Machine-learning estimates, not calculations

When the Sc_Zr-Sn_Zr pair in monoclinic ZrO2 (P21/c) is calculated with estimated HSE06, the association energy for Sc_Zr(-1) + Sn_Zr(-2) → Sc_Zr–Sn_Zr(-3) is -0.22 eV.
When a Be interstitial next to an extra, interstitial O atom in diamond (C) is calculated with estimated HSE06, the neutral complex dissociation energy is 1.91 eV.
We ran estimated HSE06 on the C_i-F_i pair in wurtzite ZnO (P63mc) and found that its E_B (neutral) is 2.49 eV.
We ran ML-HSE06 on a complex of substitutional Bi on the Si sublattice and Pd in place of one Si atom in c-Si and found that its charge-conserving binding energy for Bi_Si(+1) + Pd_Si(0) → Bi_Si–Pd_Si(+1) is 0.22 eV.